| Compound | Space group | Theory | Formation energy per atom [eV/atom] |
|---|---|---|---|
| rhombohedral LaIn$_2$Te$_4$ | R$\bar{3}$m | ML-r²SCAN | -0.8 |